Estimates, from a fitted model

For each compound: ML-estimated elastic constant C44 [GPa]; ML-estimated isotropic shear modulus [GPa]; ML-estimated volume per atom [Å³ per atom]; ML-estimated bulk modulus [GPa]
Rb$_{3}$NaCr$_{2}$O$_{8}$: 14 15.3 17.3 30.7
Gd$_{0.25}$Eu$_{0.75}$: 18 10.2 44 13.7
Ni$_{54}$Fe$_{23}$Ga$_{23}$: 110 54 11.9 160
Li3Ge2: 29 27.1 16.3 39.2
Mg$_{0.39}$Sb$_{0.61}$PbO$_{3}$: 63 58 13.1 113
Ce2Ag2Ir3Pb2: 44 38.0 21 114
K$_{2}$Yb$_{2}$Y$_{6}$Pt$_{6}$S$_{25}$: 21 25.7 22 57
Y$_{4}$Si$_{2}$Ru$_{3}$: 42 46.6 20 108
Hf$_{0.96}$Nd$_{0.04}$O$_{1.909}$: 90 99 11.6 192
Sr$_{7}$As$_{3}$O$_{12}$F$_{5}$: 37 36.1 14.8 73
Hf$_{3}$ZnH$_{6}$O$_{10}$: 44 48.8 9.3 110
Rb$_{2}$NaLaBr$_{6}$: 6.5 7.4 37 14.8
HfMnAg (Im$\bar{3}$m, no. 229): 67 53 17.7 112
Tb$_{2}$Ti$_{2}$Se$_{7}$: 29 33.2 23 70
LiCr$_{0.63}$Mn$_{1.37}$O$_{4}$: 56 52 10.0 110
KHg$_{3}$: 9 6.8 28 19.2